Surrogate-model predictions

With ML-predicted r2SCAN+rVV10, we obtain for Al (001) in contact with HfO₂ (101) (tetragonal zirconia type) (remark: this method failed a lab check: a work of adhesion's change between two substrates) an interface separation energy of 0.84 J m-2.

Calculations on P4₂/mnm ZnSb₂O₆ (100)/P4/nmm PrOCl (001) with ML-predicted r2SCAN+rVV10 yield a work of separation per unit area of 0.64 J m-2.

With ML-predicted r2SCAN+rVV10, we obtain for P3̄m1 SiTe₂ (0001)/Pm3̄n Mo₃Ge (100) a work of separation per unit area of 2.6 J m-2.

With ML-predicted r2SCAN+rVV10, we obtain for Fm-3m PtSn2(110) on I4/mmm NbGa3(001) a work of separation per unit area of 1.91 J m-2.

With ML-predicted r2SCAN+rVV10, we obtain for P63/m Nb3Se4(10-10) on Fm-3m DyH2(111) a work of separation per unit area of 1.39 J m-2.

Calculations on P63/mmc Co(0001) on Cmcm ZrSi2(021) with ML-predicted r2SCAN+rVV10 yield a work of separation per unit area of 3.49 J m-2.

Calculations on P2₁/m In₆S₇ (001)/Pnma PbBr₂ (001) with ML-predicted r2SCAN+rVV10 yield a work of separation per unit area of 0.26 J m-2.

Calculations on R-3m Pt3Te4(0001) on P-3m1 ZrTe2(0001) with ML-predicted r2SCAN+rVV10 yield a work of separation per unit area of 0.44 J m-2.

With ML-predicted r2SCAN+rVV10, we obtain for Pm3̄n V₃Sb (110)/P4₁32 Nb₃Al₂C (100) a work of separation per unit area of 5.29 J m-2.

With ML-predicted r2SCAN+rVV10, we obtain for P4₂/mnm RuO₂ (110)/C2/m In₂Si₂O₇ (010) (remark: this method failed a lab check: work of separation) a work of separation per unit area of 0.87 J m-2.

With ML-predicted r2SCAN+rVV10, we obtain for Sc(0001) on RuB2(110) (ruthenium diboride structure) (remark: this method has passed no lab check, and failed one on pairs that react) an interface separation energy of 4.77 J m-2.

With ML-predicted r2SCAN+rVV10, we obtain for Pnma PtSi (100)/Fm3̄m CaF₂ (110) (remark: this method failed a lab check: work of separation) a work of separation per unit area of 0.76 J m-2.

Calculations on Pa3̄ CuS₂ (110)/P6̄m2 WN (101̄0) with ML-predicted r2SCAN+rVV10 yield a work of separation per unit area of 0.65 J m-2.

Calculations on P3̄m1 HfTe₂ (0001)/I4/mcm Hf₂Ge (112) with ML-predicted r2SCAN+rVV10 yield a work of separation per unit area of 1.2 J m-2.

With ML-predicted r2SCAN+rVV10, we obtain for Fd-3m ZnRh2O4(111) on F-43m AlP(110) a work of separation per unit area of 2.07 J m-2.

With ML-predicted r2SCAN+rVV10, we obtain for Fm3̄m SrCl₂ (111)/P4₂/n Ag₄SiO₄ (111) a work of separation per unit area of 0.63 J m-2.